Within ML-r²SCAN, monoclinic Rh3Zn8 (C2/m, No. 12) is found to have a cohesive energy (E_coh) of 2.93 eV/atom.
Within ML-r²SCAN, Nb2Ge4O13 (P321) is found to have a cohesive energy (E_coh) of 5.58 eV/atom.
Within ML-r2SCAN+rVV10, monoclinic H30Hf18O24Zn3 (C2, No. 5) is found to have a cohesive energy (E_coh) of 5.52 eV/atom.
Within ML-r²SCAN, hexagonal As3Ga3La10 (P-62m, No. 189) is found to have a cohesive energy (E_coh) of 4.40 eV/atom.
Within ML-r²SCAN, monoclinic AgO5Pd4 (C2/m, No. 12) is found to have a cohesive energy (E_coh) of 3.82 eV/atom.
Within ML-r²SCAN, tetragonal Al4BeSb5 (I-4, No. 82) is found to have a cohesive energy (E_coh) of 3.24 eV/atom.
orthorhombic BSe3Sn (Pnma, No. 62) was studied in ML-r2SCAN+rVV10, where its cohesive energy (E_coh) equals 3.88 eV/atom.
Within ML-r²SCAN, MgIn10Se8S8 (P21/m) is found to have a cohesive energy (E_coh) of 3.36 eV/atom.
RbCdBr3 (Pm-3m) was studied in ML-r2SCAN+rVV10, where its cohesive energy (E_coh) equals 2.69 eV/atom.
Within ML-r2SCAN+rVV10, triclinic Br30Ce5Cs2K3Na5 (P-1, No. 2) is found to have a cohesive energy (E_coh) of 3.48 eV/atom.
monoclinic Ba2PPd2 (C2/m, No. 12) was studied in ML-r2SCAN+rVV10, where its cohesive energy (E_coh) equals 4.19 eV/atom.
trigonal In2O5Sn2 (P-3m1, No. 164) was studied in ML-r2SCAN+rVV10, where its cohesive energy (E_coh) equals 4.48 eV/atom.
cubic S64Ta63Zr (Fm-3m, No. 225) was studied in ML-r²SCAN, where its cohesive energy (E_coh) equals 6.40 eV/atom.
hexagonal MnPa3Sn3Tc2 (P-62m, No. 189) was studied in ML-r²SCAN, where its cohesive energy (E_coh) equals 5.30 eV/atom.
cubic AuN3Zn3 (P213, No. 198) was studied in ML-r²SCAN, where its cohesive energy (E_coh) equals 2.98 eV/atom.
monoclinic CH6GeBr3N3 (P21/c, No. 14) was studied in ML-r2SCAN+rVV10, where its cohesive energy (E_coh) equals 3.66 eV/atom.